Throughout this document, values are a machine-learned model's estimates of what the named functional would produce, not calculations or measurements. Some random noise has been added.

Result for an extra Zr atom between lattice sites and the Ag interstitial in adjacent positions in the SnO (P4/nmm) lattice, ML-HSE06 level, defect binding energy (pair and separate parts all uncharged, positive means bound): 1.0 eV.
If ML-HSE06 is used for a defect pair in monolayer MoS2 with Br on the S sublattice next to an added Pd atom on top of the layer (remark: all defects neutral), the resulting defect-defect binding energy is 1.2 eV.
What does ML-HSE06 give for the defect-defect binding energy of the 1NN complex of a single S adatom with an extra Fe atom on the monolayer in monolayer MoSe2 (remark: all defects neutral)? about 2.39 eV.
Applied to Hf0.5Zr0.5O2 in hafnia's polar orthorhombic form, with Hf and Zr in alternate (001) planes with a single In atom replacing Zr sitting right next to Sb on the O sublattice, ML-HSE06 gives the complex binding energy (sum of the two neutral formation energies minus that of the neutral pair) as 2.72 eV.
ML-HSE06 | the nearest-neighbour configuration of one F atom in an interstitial position and the Au_i defect in polar orthorhombic HfO2 (remark: all defects neutral) | defect-defect binding energy | 1.7 eV
Note on one Si atom in place of a host O atom paired with an extra H atom between lattice sites at nearest-neighbour distance in HfO2 (Pca21): pair binding energy (energy of the isolated neutral defects minus that of the neutral pair) with ML-HSE06 is about 2.8 eV.
